Output of a DFT surrogate.

ML-r²SCAN with HSE06 band edges run on LaC2 on Ge(110) (remark: this method failed a lab check) finished: n-type barrier height = 0.52 eV